Machine-learning estimates, not calculations

With ML-estimated hybrid DFT (HSE06), we obtain for a defect pair of a substitutional arsenic impurity at the aluminum site and the vanadium interstitial in α-Al2O3 (remark: shallow levels aren't counted) a (0/+) CTL above the VBM of 5.12 eV.
Calculations on a complex of the Si-on-N substitution and Be substituting for Ga at nearest-neighbour separation in wurtzite GaN [P63mc] with estimated HSE06 (remark: shallow levels aren't counted) yield a transition level above valence band (+2/0) of 1.09 eV.
Calculations on beryllium on the zirconium site next to germanium replacing a zirconium atom in baddeleyite (ZrO2) with estimated HSE06 (remark: shallow levels aren't counted) yield a transition level above valence band (0/-2) of 1.58 eV.
Calculations on a complex of substitutional Ba on the W sublattice and Mg in place of one W atom in 2H-WSe2 with ML-predicted HSE06 (remark: shallow levels aren't counted) yield a +1/0 level, VBM-referenced of 0.05 eV.
With surrogate HSE06, we obtain for a H atom at an interstitial site beside an extra, interstitial C atom in bixbyite Sc2O3 (remark: shallow levels aren't counted) a +5/+3 thermodynamic level (from VBM) of 1.96 eV.
Calculations on the Y interstitial directly beside substitutional S on the O site in cubic Y2O3 [Ia-3] with estimated HSE06 (remark: shallow levels aren't counted) yield a +5/+3 level, VBM-referenced of 0.96 eV.
With ML-HSE06, we obtain for the nearest-neighbour configuration of one C atom in place of a host N atom and Zn at a site normally held by Al in wurtzite AlN (remark: shallow levels aren't counted) a -1/-2 charge-state transition energy above the VBM of 2.9 eV.
Calculations on a complex of substitutional Li on the Hf sublattice and Y at a Hf site in monoclinic HfO2 with ML-estimated HSE06 (remark: shallow levels aren't counted) yield a position of the +1/0 level above the VBM of 0.49 eV.